{"formula": "Al13H16N2O2", "sg": "Cc", "xc": "ML-r²SCAN+rVV10", "CBM effective mass [m_e]": 1.8}